Estimates, from a fitted model

For each compound: ML-estimated static dielectric constant; ML-estimated Debye temperature θ_D [K]; ML-estimated band gap [eV]
PbTe0.7Sn0.3O3 = 33.7, 222, 3.23
Ca2WO4 = 14.8, 432, 1.17
Pb0.7Ba0.3F2 [Fm-3m] = 22.6, 224, 5.64
Sr0.2Ba1.8NbInLa0.036O6.05 = 30.5, 446, 3.64
Nd0.31Gd0.69AlO3 = 19.0, 597, 6.77
La2TeS2O10 [P21/c] = 11.1, 321, 5.01
BiLiO8SW = 26.1, 310, 3.49
Ba8Mg3Ru2Ge6O27 = 11.0, 368, 2.33